Surrogate-model predictions

Q: What does ML-predicted HSE06 give for interstitial Pt atoms, q = +2 in orthorhombic YF3?
A: The activation energy for migration is 1.98 eV.